Wherever a method is named below, the value is a machine-learned estimate of what it would give, not a calculation or measurement. Some random noise has been added.

The interfacial segregation energy obtained with ML-estimated r²SCAN for a substitutional phosphorus atom at the interface between TiC (rock salt) and Si (111) (remark: an idealized interface) is about -1.39 eV.
The value we adopt for the ML-estimated r²SCAN interfacial work of separation of CrB-type VB (101) covered first with a sheet density of 1.0e15 magnesium atoms per cm² and then with Pd (001) (remark: not checked against measurements) is about 2.1 J/m^2.
The work of separation for the Tl (0001)/delafossite-type PtCoO2 (11-20) junction incorporating 1.2e15 atoms/cm² of oxygen (remark: this method has passed no lab check, and failed one on pairs that react), according to ML-estimated r²SCAN+rVV10, is 1.4 J/m^2.
The ML-estimated r²SCAN relaxed work of adhesion for Au (111)/rock salt-type NbN (001) with 0.12 ML of boron between film and substrate (remark: not checked against measurements) is 1.30 J/m^2.
In the ML-estimated HSE description of Zn on the Si site adjacent to B on the Si site in beta-Si₃N₄, the E_b (positive = bound) for neutral defects is 1.4 eV.
Note that the ML-estimated HSE binding energy (positive if they attract) (between neutral defects) for a vacancy–bismuth defect pair (V$_{N}$–Bi$_{Si}$) in sinoite (Si$_2$N$_2$O) is 6.4 eV.
Turning to the W(i)-Sc(Si) associate in Si-I, the ML-estimated HSE binding energy (positive if bound) for neutral defects amounts to about 2.11 eV.
Result for Ni on Ge's site next to interstitial Mn in zinc-blende SiGe (F-43m, an ordered alloy), ML-estimated HSE level, pairing energy (energy released on pairing) for neutral defects: 1.8 eV.
Note on the F–Ga complex (F_i–Ga_Ge) in zincblende SiGe (chemically ordered alloy): E_bind (isolated defects minus complex) for neutral defects with ML-estimated HSE is about 0.94 eV.
